Throughout this document, values are a machine-learned model's estimates of what the named functional would produce, not calculations or measurements. Some random noise has been added.

The ML-HSE06 number for the pairing energy (isolated neutral defects minus neutral pair, positive if bound) of a defect pair in ZrSiO4 with the Cu interstitial next to the O interstitial is about 2.38 eV.
The ML-HSE06 functional places the complex binding energy (sum of the two neutral formation energies minus that of the neutral pair) for a defect pair in Hf0.5Zr0.5O2 in hafnia's polar orthorhombic form, with Hf and Zr in alternate (001) planes with an interstitial Al atom next to substitutional Se on the O site at 0.1 eV.
As for an extra vanadium atom between lattice sites and Ni substituting for Zr side by side in ZrO2 (P21/c), the neutral complex binding energy with ML-HSE06 comes out at 6.20 eV.
[ML-HSE06] The binding energy (cost of moving the two defects far apart, all species neutral) for BN (P63/mmc) containing an interstitial Pd atom and Sb at a site normally held by N as nearest neighbours is about 1.5 eV.
The entry for the nearest-neighbour configuration of the Br-on-S substitution and the vanadium adatom in monolayer WS2 records the ML-HSE06 binding energy (energy released when two neutral defects form a neutral pair) as about 3.11 eV.
Entry for the Li-on-La substitution and a single F interstitial side by side in La2O3: ML-HSE06 binding energy (energy released when two neutral defects form a neutral pair) = about 0.4 eV.
The table lists the ML-HSE06 defect-pair binding energy for the nearest-neighbour configuration of an extra Co atom between lattice sites and H substituting for O in cuprite Cu2O (remark: all defects neutral) as 1.36 eV.
Density functional theory with ML-HSE06 puts the defect-pair binding energy for a pair of adjacent defects in In2O3 (Ia-3) comprising F substituting for O and As on the O sublattice (remark: all defects neutral) at about 0.70 eV.
For the binding energy (drop in energy from two distant neutral defects to one neutral pair) of the Pd-on-W substitution directly beside the W vacancy in monolayer WSe2, ML-HSE06 yields 0.6 eV.
The value we adopt for the ML-HSE06 binding energy of substitutional Na on the Ga site with a vacancy left by a missing P atom as its nearest neighbour in GaP (F-43m) (remark: all defects neutral) is 3.8 eV.
The pair dissociation energy (energy needed to split the neutral pair into isolated neutral defects) obtained with ML-HSE06 for the O vacancy next to the Cu interstitial in Al2O3 (R-3c) is 4.5 eV.
For a defect pair in Si2N2O with La at a site normally held by N next to one Cr atom in place of a host Si atom (remark: all defects neutral), the ML-HSE06 defect-pair binding energy is 2.8 eV.
For one W atom in an interstitial position directly beside F at a site normally held by Se in bulk 2H-WSe2, the complex binding energy (sum of the two neutral formation energies minus that of the neutral pair) expected from ML-HSE06 is 2.13 eV.
The ML-HSE06 result for the pair binding energy of Sc substituting for Ga paired with one B atom in an interstitial position at nearest-neighbour distance in GaN (P63mc) (remark: all defects neutral) is about 1.2 eV.
Checked the ML-HSE06 neutral-state binding energy for a defect pair in quartz-type GeO2 with Li at a site normally held by Ge next to an extra Au atom between lattice sites and got 4.18 eV.
Modelling a pair of adjacent defects in BAs comprising the Cu-on-B substitution and interstitial Cr with ML-HSE06, one finds that the complex binding energy (sum of the two neutral formation energies minus that of the neutral pair) is 2.6 eV.
